Surrogate-model predictions for real and hypothetical materials

Y<sub>2</sub>Co<sub>2</sub>Sn (space group P4/mbm)
functional: ML-r2SCAN meta-GGA
logarithmic volume derivative of the magnetic moment: 1.02

Na3CuSb3 (space group C2/m)
functional: ML-r²SCAN+rVV10
650 nm reflectance: 36.4 %

WPdRh<sub>2</sub>O<sub>6</sub> (space group Cmmm)
functional: ML-r²SCAN+U
lowest principal unscreened plasma frequency: 0.93 eV

TiNi<sub>2</sub>Cu (space group I4/mmm)
functional: ML-r2SCAN meta-GGA
volume-normalised absorption cross-section of a small spherical particle in water over 700–1350 nm: 3.12 μm²/μm³